Estimates, from a fitted model

For each compound: ML-estimated band gap energy [eV]; ML-estimated bulk modulus [GPa]; ML-estimated Debye temperature θ_D [K]
orthorhombic lanthanum neodymium thulium oxide (La0.92Nd0.08TmO3) (Pnma, no. 62), 5.66 150 411
Tl4BaSe3, 1.16 26 128
tetragonal Cd0.7Zn0.3GeP2 (I-42d, no. 122), 1.88 79 362
bismuth praseodymium vanadium oxide (Bi0.92Pr0.08VO4), 2.63 79 310
NaYb(AsS3)2, 1.66 30 227
MgP2Sn, 1.92 63 346
KSc(SO3)2, 5.55 32 348
Cs2PS6Pt3, 1.92 22 139